AlMg4La5 [P4/mmm] by ML-DFT-r2SCAN -> ρ 4.39 g cm⁻³
AcAs [Fm-3m] by ML-r2SCAN+rVV10 -> phonon free energy F_ph(1000 K) -503 meV per atom